Machine-learning estimates, not calculations

According to ML-estimated HSE06, O on F's site next to interstitial N in fluorite CaF2 (remark: shallow levels aren't counted) has a CBM-referenced depth of ε(0/-1) of 4.29 eV.
At the ML-HSE06 level, a complex of As replacing an O atom and interstitial F in α-Al2O3 shows a fixed-charge binding energy for As_O(+2) + F_i(0) → As_O–F_i(+2) of 2.94 eV.